Properties predicted by machine learning for materials that may not exist (not first-principles results).

Compound  Symmetry  System  Functional  Antisite pair formation energy (nearby sites) [eV]
CaNi2Ru2  Fddd, no. 70  Ru/Ni site exchange, charge: 0  ML-DFT (r2SCAN)  0.17
Y3Sc6Mo3Se2NO19  Cc, no. 9  N/O site exchange, charge: 0  ML-DFT (r2SCAN)  0.88
Ba(SCN)2  C2/c, no. 15  N/S site exchange, charge: 0  ML-DFT (r2SCAN)  0.72
MnRhIr  P-62m, no. 189  Mn/Rh site exchange, charge: 0  ML-DFT (r2SCAN)  0.23
Li2MgSiTe4  Pc  Mg and Si on each other's sites, charge: 0  ML-DFT (r2SCAN)  1.28
Zr5MoO5  P-62m  O and Mo on each other's sites, charge: 0  ML-r2SCAN+U  3.72
Cr3Ga  Pm-3n, no. 223  Ga/Cr site exchange, charge: 0  ML-DFT (r2SCAN)  1.12
MoB  P4/mmm  Mo and B on each other's sites, charge: 0  ML-DFT (r2SCAN)  6.39
Sc2ZrWO8  I-4  W and Zr on each other's sites, charge: 0  ML-DFT (r2SCAN)  2.01
Ca2Cu9Zn3  C222, no. 21  Cu/Zn site exchange, charge: 0  ML-DFT (r2SCAN)  -0.05
MgNiGe2Ir2  P-43m, no. 215  Ge/Ni site exchange, charge: 0  ML-DFT (r2SCAN)  1.53
SrIn3  Pm-3m, no. 221  In/Sr site exchange, charge: 0  ML-DFT (r2SCAN)  1.61